Machine-learning estimates, not calculations

{"formula": "baddeleyite-type HfO2", "case": "nearest-neighbour pair of one Nb atom in place of a host Hf atom and the F interstitial", "xc": "surrogate HSE06", "binding energy (positive if they attract) (between neutral defects) [eV]": 2.83}
{"formula": "zinc-blende GaAs", "case": "nearest-neighbor pair of a Na interstitial and Sn substituting for Ga", "xc": "estimated HSE06", "binding energy, neutral complex from neutral partners [eV]": -0.03}
{"formula": "3C-SiC", "case": "B in place of one C atom paired with In in place of one C atom", "xc": "ML-HSE06", "fixed-charge binding energy (q = +1) [eV]": 1.43}
{"formula": "α-Al2O3", "sg": "R-3c", "case": "La at a site normally held by Al and one Cu atom in an interstitial position side by side", "xc": "estimated HSE06", "energy lowering upon pairing, La_Al(0) + Cu_i(+2) → La_Al–Cu_i(+2) [eV]": 0.35}